Compound	Symmetry	Functional	Remark	Result
InSb3S6	Cmc21	ML-r2SCAN+rVV10	-	predicted electronic band gap 1.64 eV
amorphous Al56Hf24Ti20 oxide	-	ML-r2SCAN+rVV10	a learned potential made the glass	ρ 5.21 g/cc
Na2SiSrTe4 (021) surface	C2, no. 5	ML-r2SCAN+rVV10	-	γ_surf 0.36 J/m²
non-crystalline Si33.6Mg4.1O44.2N18.1	-	an ML model of a learned potential	-	ρ 2.56 g/cc